# Estimates from a network trained on simulations

RbKPuO4 (space group Cmcm) was studied in ML-r²SCAN+U, where its electron band mass equals 3.3 m0.
La$_{4}$Zn$_{15}$B$_{6}$O$_{30}$ (space group P$\bar{1}$) was studied in ML-r2SCAN meta-GGA, where its electron band mass equals 0.46 m0.
Within ML-r2SCAN meta-GGA, K2Sr2NpO6 (space group C2/m) is found to have an electron band mass of 22.9 m0.
BaBiTe2IF8 (space group P4/nmm) was studied in ML-r²SCAN+rVV10, where its electron band mass equals 0.73 m0.
Within ML-r2SCAN meta-GGA, RbNa2KF4 (space group Cmcm) is found to have an electron band mass of 0.55 m0.
LiH3F4 (space group P42/nmc) was studied in ML-r2SCAN meta-GGA, where its electron band mass equals 0.65 m0.
C4H14CrN2O4 (space group P-1) was studied in ML-r²SCAN+rVV10, where its electron band mass equals 22.8 m0.
CaMgSe$_{2}$ (space group R3m) was studied in ML-r2SCAN meta-GGA, where its electron band mass equals 0.47 m0.
Tl$_{3}$Cr$_{2}$Ag$_{3}$F$_{12}$ (space group P6$_{3}$/mmc) was studied in ML-r²SCAN+U, where its electron band mass equals 0.83 m0.
Within ML-r²SCAN+U, Ti$_{3}$Ru$_{2}$O$_{10}$ (space group P4$_{2}$/mnm) is found to have an electron band mass of 2.75 m0.
Within ML-r²SCAN+rVV10, Ga$_{3}$SbSeS$_{2}$ (space group Cm) is found to have an electron band mass of 0.173 m0.
Li8Th3ZrTe12 (space group P1) was studied in ML-r²SCAN+rVV10, where its electron band mass equals 1.58 m0.
Within ML-r2SCAN meta-GGA, Ta$_{2}$TcO$_{7}$ (space group I$\bar{4}$m2) is found to have an electron band mass of 0.80 m0.
Within ML-r2SCAN meta-GGA, LiSbOSe (space group P4/nmm) is found to have an electron band mass of 0.185 m0.
MgCo$_{2}$WO$_{6}$ (space group P2$_{1}$/c) was studied in ML-r²SCAN+U, where its electron band mass equals 3.7 m0.
Li$_{8}$Mg$_{3}$ZrCl$_{6}$F$_{12}$ (space group P2$_{1}$) was studied in ML-r2SCAN meta-GGA, where its electron band mass equals 27.4 m0.
Within ML-r²SCAN+U+rVV10, triclinic TiLiTl2Br6 (space group P-1) is found to have an electron band mass of 3.5 m0.
Within ML-r²SCAN+U, Nd3Zr3O8Se2 (space group P21/m) is found to have an electron band mass of 1.75 m0.
Within ML-r²SCAN+rVV10, CsKSiS$_{3}$ (space group C2/m) is found to have an electron band mass of 1.12 m0.
Be$_{15}$ZnBi$_{6}$O$_{25}$ (space group R3m) was studied in ML-r2SCAN meta-GGA, where its electron band mass equals 0.76 m0.
Within ML-r2SCAN meta-GGA, Sr2NbN3 (space group Cmce) is found to have an electron band mass of 0.71 m0.
Na$_{2}$Sc$_{2}$SiMo$_{4}$O$_{18}$ (space group Pmmn) was studied in ML-r2SCAN meta-GGA, where its electron band mass equals 3.8 m0.
Mg$_{2}$Mn$_{2}$V$_{2}$B$_{4}$O$_{17}$ (space group C2) was studied in ML-r2SCAN meta-GGA, where its electron band mass equals 4.9 m0.
Within ML-r2SCAN meta-GGA, Ga$_{2}$HgO$_{4}$ (space group C2/m) is found to have an electron band mass of 0.32 m0.